Values estimated by a neural network for real and hypothetical materials (not simulated directly):

ZnGeN2 (space group I-42d), Ge and Zn on each other's sites, charge: 0 | ML-r²SCAN | antisite pair formation energy (nearby sites): 1.9 eV